Values estimated by a neural network for materials that may not exist.

We ran ML-r2SCAN+rVV10 with HSE06 band edges on F-43m ScNiSb(110) on Pmc21 InGaN2(110) [wurtzite (10-10)] and found that its valence band step from InGaN2 to ScNiSb is 1.72 eV. We ran ML-r2SCAN+rVV10 with HSE06 band edges on the gadolinium oxide (110) [Ia-3]/bismuth vanadate (110) [C2/c] heterojunction (remark: 4f levels left out) and found that its valence band step from BiVO4 to Gd2O3 is -0.33 eV. We ran ML-r2SCAN+rVV10 with HSE06 band edges on the sodium magnesium fluoride (010) [Pnma]/ceria(111) [Fm-3m] heterojunction and found that its valence band step from CeO2 to NaMgF3 is -2.46 eV. We ran ML-r2SCAN+rVV10 with HSE06 band edges on the indium fluoride (0001) [R-3c]/potassium chloride (100) [Fm-3m] heterojunction and found that its valence band step from KCl to InF3 is -2.87 eV. We ran ML-r2SCAN+rVV10 with HSE06 band edges on P-3m1 SnSe2(0001) on Pnma LaInO3(110) and found that its valence band step from LaInO3 to SnSe2 is 0.13 eV. We ran ML-r2SCAN+rVV10 with HSE06 band edges on C2/m As2Te3(001) on Cm TlAl3N4(010) [wurtzite (11-20)] and found that its valence band step from TlAl3N4 to As2Te3 is 1.35 eV. We ran ML-r2SCAN+rVV10 with HSE06 band edges on the lanthanum yttrium oxide (001) [Pnma]/lithium peroxide (0001) [P6_3/mmc] heterojunction and found that its valence band step from LiO to LaYO3 is -0.33 eV. When Fm-3m Rb2S(111) on I4/mcm TlInSe2(110) is calculated with ML-r2SCAN+rVV10 with HSE06 band edges, the valence band step from TlInSe2 to Rb2S is -0.51 eV.